Machine-learning estimates.

ordered Hg0.5Zn0.5Se (Pmn21, no. 31)
functional: ML-HSE
clamped-ion dielectric permittivity ε(∞): 7.8

TiP on InGaAs2(001)
functional: ML-r2SCAN with HSE06 band edges
remark: this method failed a lab check
n-type Schottky barrier height: -0.1 eV

Sn(100) in contact with BaO-terminated cubic perovskite-type BaSnO3(001)
functional: ML-r2SCAN+rVV10 with HSE06 band edges
n-type Schottky barrier height: -0.4 eV

TaSe2–1L ZrSe2 interface
functional: ML-r2SCAN+rVV10 with HSE06 band edges
remark: this method failed a lab check
n-type Schottky barrier height: 0.6 eV

NiRhY2As2(011) slab (Pmmn, no. 59)
functional: ML-r²SCAN
surface energy γ: 1.3 J/m²

AcRb3F6 (C2/c, no. 15)
functional: ML-HSE
predicted band gap: 7.6 eV

W4Ir(203) slab (P42/nmc, no. 137)
functional: ML-r²SCAN
surface energy γ: 3.5 J/m²

Bi3Cd2Mn2 (C2/m, no. 12)
functional: ML-r2SCAN+rVV10
bulk modulus B: 44 GPa

Zn (zinc) (P63/mmc, no. 194), dilute Ga impurity
functional: ML-r²SCAN
enthalpy of solution from the pure element: 0.2 eV

orthorhombic LaAsTe(001) contacted by α-W(111)
functional: ML-r2SCAN+rVV10 with HSE06 band edges
remark: this method failed a lab check
n-type Schottky barrier height: 0.0 eV

Ca2N (dicalcium nitride) (P-3m1, no. 164), (0001) surface
functional: ML-r²SCAN
work function φ: 3.5 eV

C4H8Li2N8O10 (I41/a)
functional: ML-HSE
predicted band gap: 4.3 eV